Estimated by a model fitted to DFT

ML-HSE06 run on 3C-SiC [F-43m], B_Si substitution next to interstitial Fe (remark: shallow levels aren't counted) finished: +2/+1 level, VBM-referenced = 0.16 eV
ML-predicted HSE06 run on germanium, Se on Ge's site next to interstitial Be finished: binding energy (positive if they attract) (between neutral defects) = 0.75 eV
ML-estimated r2SCAN run on TiO2 [I41/amd], diffusing Fe interstitials, q = +2, anatase finished: rate-limiting migration barrier = 0.82 eV
ML-HSE06 run on bulk 2H-MoS2, first-neighbour pair formed by Re substituting for Mo and an extra Na atom between lattice sites (remark: shallow levels aren't counted) finished: transition level above valence band (+2/+1) = 0.58 eV
ML-estimated HSE06 run on cubic In2O3, complex of Hf on the In site and a Li atom occupying an In site (remark: shallow levels aren't counted) finished: transition level below conduction band (0/-1) = 1.73 eV
ML-estimated HSE06 run on ZB InP, W-on-In substitution paired with Si substituting for In at nearest-neighbour distance (remark: shallow levels aren't counted) finished: (+2/+1) level measured from the valence band maximum = 1.03 eV
ML-HSE06 run on YOF, Fe(i), q = +3, rhombohedral finished: migration barrier = 2.17 eV
surrogate HSE06 run on silicon, complex of As substituting for Si and Ge in place of one Si atom finished: binding energy when E_F lies at the valence band's top = -0.01 eV
estimated HSE06 run on wurtzite BeO, N substituting for O next to S replacing an O atom finished: binding energy (positive if they attract) (N_O(+1) + S_O(+1) → N_O–S_O(+2)) = 1.46 eV
ML-estimated r2SCAN run on BAs, -4 state of vacancy-assisted Cd on B sites (with V_B), zinc-blende finished: rate-limiting migration barrier = 3.94 eV
estimated HSE06 run on wurtzite GaN, As on N's site next to interstitial Ni finished: binding energy with the Fermi level at the conduction band's bottom = 0.29 eV
surrogate HSE06 run on Si2N2O [Cmc21], substitutional Al on the Si site next to Y on the Si sublattice (remark: shallow levels aren't counted) finished: transition level above valence band (+1/0) = 0.42 eV
estimated HSE06 run on Hf0.5Zr0.5O2 in hafnia's polar orthorhombic form, with Hf and Zr in alternate (001) planes, Ge_Zr-Sr_Hf pair (remark: shallow levels aren't counted) finished: transition level above valence band (+1/0) = 0.59 eV
surrogate HSE06 run on rock-salt MgO, Lu-on-Mg substitution and a single Cl atom replacing O on neighbouring sites finished: pair binding energy (Cl_O(+1) + Lu_Mg(+1) → Cl_O–Lu_Mg(+2)) = -0.62 eV
surrogate HSE06 run on baddeleyite-type HfO2, nearest-neighbor pair of P substituting for Hf and N in place of one O atom finished: binding energy (positive if they attract) (between neutral defects) = 3.78 eV
ML-estimated HSE06 run on zinc-blende ZnS, Al occupying one Zn site and substitutional Zr on the Zn site on neighbouring sites finished: binding energy (positive if they attract) (Al_Zn(+1) + Zr_Zn(0) → Al_Zn–Zr_Zn(+1)) = 0.16 eV